Hf4Cu3Bi (I4/mmm); ML-PBEsol with spin–orbit coupling; resistivity at 300 K: 77 μΩ cm
MoNSc₂ (P6₃/mmc, #194); ML-DFT-PBEsol; resistivity at 300 K: 42.6 μΩ cm
CrN₇Ti₄Zr₆ (C2/m, #12); ML-DFT-PBEsol; resistivity at 300 K: 62 μΩ cm
Ba₇O₂Y₃ (I4/mmm, #139); ML-DFT-r2SCAN; resistivity at 300 K: 111 μΩ cm
B₃S₁₀Tl₃Y₈ (Cmmm, #65); ML-DFT-PBEsol; resistivity at 300 K: 67 μΩ cm
HfMgRhRu (F-43m, #216); ML-DFT-PBEsol; resistivity at 300 K: 6.2 μΩ cm
La₅P₄Sb₈Zn₇ (Pm, #6); ML-DFT-r2SCAN; resistivity at 300 K: 45.0 μΩ cm
HfMg₃ (Immm, #71); ML-DFT-r2SCAN; resistivity at 300 K: 21.3 μΩ cm
BaCa3Zn (P21/m); ML-DFT-r2SCAN; resistivity at 300 K: 77 μΩ cm
C₃MgNb₃ (I4₁32, #214); ML-DFT-r2SCAN; resistivity at 300 K: 70 μΩ cm
C₂Ru₂Sr (Fddd, #70); ML-DFT-r2SCAN; resistivity at 300 K: 55 μΩ cm
Mg₃Mo₅ (I4/mcm, #140); ML-DFT-r2SCAN; resistivity at 300 K: 41.3 μΩ cm
CaGa2 (P63/mmc); ML-DFT-r2SCAN; resistivity at 300 K: 29.9 μΩ cm
La₂Na₂Th₅ (Cm, #8); ML-DFT-r2SCAN; resistivity at 300 K: 116 μΩ cm
Ge₃Ni₂Y₅ (Cmcm, #63); ML-DFT-r2SCAN; resistivity at 300 K: 115 μΩ cm
AlBZr (Cmcm, #63); ML-PBEsol with spin–orbit coupling; resistivity at 300 K: 15.6 μΩ cm
AlSc₃Si₂ (Immm, #71); ML-DFT-r2SCAN; resistivity at 300 K: 29.3 μΩ cm
BaCu₅KTi₅Zn₆ (Pm, #6); ML-DFT-r2SCAN; resistivity at 300 K: 83 μΩ cm
Dy2RhCd (Fm-3m); ML-DFT-r2SCAN; resistivity at 300 K: 19.3 μΩ cm
OSSc₆Te₄ (P-3m1, #164); ML-PBEsol with spin–orbit coupling; resistivity at 300 K: 91 μΩ cm
Eu3Dy2Si3 (P-62c); ML-DFT-r2SCAN; resistivity at 300 K: 132 μΩ cm
Al₄Li₉Sn₅ (P-3m1, #164); ML-DFT-PBEsol; resistivity at 300 K: 25.0 μΩ cm
BMg (C2/m, #12); ML-DFT-r2SCAN; resistivity at 300 K: 6.5 μΩ cm
NiSnTe (P213); ML-DFT-r2SCAN; resistivity at 300 K: 38.6 μΩ cm